A fitted model's guesses for real and hypothetical materials (not calculations)

Calculations on Vac_S in tetragonal AgZn2GaS4 [I-42m] with ML-DD-RSH-CAM (remark: further charges may be stable) yield a (0/-1) defect level above the top of the valence band of 2.88 eV.
With ML-r²SCAN+rVV10 with HSE06 band edges, we obtain for interstitial P in Ba3SbP [P63/mmc] (remark: further charges may be stable) a (0/-1) defect level above the top of the valence band of 0.56 eV.
Calculations on F_O in monoclinic SbOF (antimony(III) oxyfluoride) [P21/m] with ML-hybrid DFT (HSE06) (remark: further charges may be stable) yield a (0/-1) defect level above the top of the valence band of 2.97 eV.
With ML-hybrid DFT (HSE06), we obtain for Mg_Sc in trigonal Sc2CF2 [P-3m1] (remark: further charges may be stable) a (0/-1) defect level above the top of the valence band of 0.39 eV.
With ML-DD-RSH-CAM, we obtain for Cl_O in triclinic AuSeO3 [P-1] (remark: further charges may be stable) a (0/-1) defect level above the top of the valence band of 2.72 eV.
Calculations on interstitial As in BiAsO4 [P21/c] with ML-hybrid DFT (HSE06) (remark: further charges may be stable) yield a (0/-1) defect level above the top of the valence band of 3.20 eV.
With ML-r²SCAN with HSE06 band edges, we obtain for Co_Hf in orthorhombic Er2HfS5 [Pnma] (remark: further charges may be stable; 4f levels left out) a (0/-1) defect level above the top of the valence band of 0.67 eV.
Calculations on Fe on Nb's site in Ag3NbSe2O2 [Cmm2] with ML-hybrid DFT (HSE06) (remark: further charges may be stable) yield a (0/-1) defect level above the top of the valence band of 0.29 eV.
Calculations on Zn_Al in monoclinic Al4SiO8 [C2/m] with ML-hybrid DFT (HSE06) (remark: further charges may be stable) yield a (0/-1) defect level above the top of the valence band of 0.93 eV.
Calculations on C_Te in tetragonal Ga2TeS2 [I41md] with ML-hybrid DFT (HSE06) (remark: further charges may be stable) yield a (0/-1) defect level above the top of the valence band of 1.30 eV.
Calculations on N_S in monoclinic BS2 (boron disulfide) [P21/c] with ML-DD-RSH-CAM (remark: further charges may be stable) yield a (0/-1) defect level above the top of the valence band of 1.71 eV.
With ML-hybrid DFT (HSE06), we obtain for Li on Sr's site in SrZnAs [P63/mmc] (remark: further charges may be stable) a (0/-1) defect level above the top of the valence band of 0.02 eV.
Calculations on C_P in triclinic P (phosphorus) [P-1] with ML-r²SCAN+rVV10 with HSE06 band edges (remark: further charges may be stable) yield a (0/-1) defect level above the top of the valence band of 1.03 eV.
With ML-r²SCAN with HSE06 band edges, we obtain for Fe_Al in monoclinic Cu2GaAlSe2O2 [C2] (remark: further charges may be stable) a (0/-1) defect level above the top of the valence band of 0.92 eV.
Calculations on Co_Al in monoclinic Ag2Al2Se3S [C2] with ML-r²SCAN with HSE06 band edges (remark: further charges may be stable) yield a (0/-1) defect level above the top of the valence band of 0.88 eV.
Calculations on Sc on S's site in Sc3InS6 [C2/c] with ML-r²SCAN with HSE06 band edges (remark: further charges may be stable) yield a (0/-1) defect level above the top of the valence band of 2.05 eV.